# ML estimates for real and hypothetical materials

titanium tungsten carbide TiW₂C₃ (P6₃/mmc, #194), C vacancy hopping, path: the easiest by ML-r²SCAN on a learned potential's paths => diffusion barrier 3.49 eV
OsSi₇O₁₆ (P1, #1), diffusion of interstitial Os, ion charge: 2, path: the easiest by ML-r²SCAN on a learned potential's paths => diffusion barrier 1.63 eV
barium metavanadate (C2/m, #12), Ba vacancy hopping, ion charge: 2, path: the easiest by ML-r²SCAN on a learned potential's paths => diffusion barrier 1.33 eV
Y4C5 (Pbam), Y migration by the vacancy mechanism, path: the easiest by ML-r²SCAN on a learned potential's paths => diffusion barrier 1.79 eV
yttrium iridium germanide Y₄IrGe₈ (Pmm2, #25), diffusion of interstitial Ge, path: the easiest by ML-r²SCAN on a learned potential's paths => diffusion barrier 0.40 eV
lithium cadmium cobalt fluoride LiCdCoF₆ (C2/c, #15), Li vacancy hopping, ion charge: 1, path: the easiest by ML-r²SCAN+U on a learned potential's paths => diffusion barrier 0.81 eV
sodium indate (R-3m, #166), Na vacancy hopping, ion charge: 1, path: the easiest by ML-r²SCAN on a learned potential's paths => diffusion barrier 0.81 eV
Gd2Zn4Te3S4 (P2/c), Zn migration by the interstitial mechanism, charge: 2, path: the easiest by ML-HSE06 on a learned potential's paths => diffusion barrier 0.55 eV
Sr₅(SbO₄)₃F (P6₃/m, #176), diffusion of interstitial F, ion charge: -1, path: the easiest by ML-r²SCAN on a learned potential's paths => diffusion barrier 0.46 eV
Sc₅Ge₂Ga₂ (Cmce, #64), Sc vacancy hopping, path: the easiest by ML-r²SCAN on a learned potential's paths => diffusion barrier 1.06 eV
platinum monobismuthide (P6₃/mmc, #194), diffusion of interstitial Pt, path: the easiest by ML-r²SCAN on a learned potential's paths => diffusion barrier 1.01 eV
magnesium cobalt oxide Mg₇CoO₈ (P4/mmm, #123), Mg vacancy hopping, ion charge: 2, path: the easiest by ML-r²SCAN+U on a learned potential's paths => diffusion barrier 2.16 eV
CuGeSbO₅ (C2/c, #15), Ge vacancy hopping, ion charge: 2, path: the easiest by ML-HSE06 on a learned potential's paths => diffusion barrier 1.72 eV
Be3CdSnGeS6 (Pm), Sn migration by the vacancy mechanism, charge: 2, path: the easiest by ML-HSE06 on a learned potential's paths => diffusion barrier 1.23 eV
cadmium titanate (R-3, #148), O vacancy hopping, ion charge: -2, path: the easiest by ML-HSE06 on a learned potential's paths => diffusion barrier 0.77 eV
CaGe₂O₅ (F222, #22), Ca vacancy hopping, ion charge: 2, path: the easiest by ML-HSE06 on a learned potential's paths => diffusion barrier 3.00 eV
barium lanthanum manganese telluride BaLaMn₂Te₆ (P4/mmm, #123), Te vacancy hopping, path: the easiest by ML-r²SCAN+U on a learned potential's paths => diffusion barrier 0.57 eV
calcium hafnium oxide Ca₂HfO₄ (P-3m1, #164), diffusion of interstitial Ca, ion charge: 2, path: the easiest by ML-HSE06 on a learned potential's paths => diffusion barrier 0.67 eV
magnesium fluoride (P1, #1), F vacancy hopping, ion charge: -1, path: the easiest by ML-r²SCAN+U on a learned potential's paths => diffusion barrier 0.28 eV
ordered In₀.₅Al₀.₅P (P-4m2, #115), diffusion of interstitial In, ion charge: 3, path: the easiest by ML-HSE06 on a learned potential's paths => diffusion barrier 0.99 eV
fluorapatite (calcium fluoride phosphate), diffusion of interstitial Ca, ion charge: 2, path: the easiest by ML-r²SCAN on a learned potential's paths => diffusion barrier 1.19 eV
iridium tantalum oxide Ir₃TaO₄ (P-3m1, #164), Ir vacancy hopping, ion charge: 1, path: the easiest by ML-r²SCAN on a learned potential's paths => diffusion barrier 1.89 eV
TeVO₄ (I4₁/a, #88), Te vacancy hopping, ion charge: 3, path: the easiest by ML-r²SCAN on a learned potential's paths => diffusion barrier 2.05 eV
yttrium silver oxide Y₂AgO₂ (I4/mmm, #139), O vacancy hopping, path: the easiest by ML-r²SCAN on a learned potential's paths => diffusion barrier 1.30 eV